Surrogate-model predictions

crystal & theory & remark & separation work [J m-2] \\
\hline
I4mm Pb2ZrTiO6(100) [perovskite (110)] on Pnma LaRhO3(100) & ML-r2SCAN+rVV10 & - & 3.3 \\
Fm-3m NbN(100) on F-43m ZrCoBi(100) & ML-r2SCAN+rVV10 & this method failed a lab check: work of separation & 2.1 \\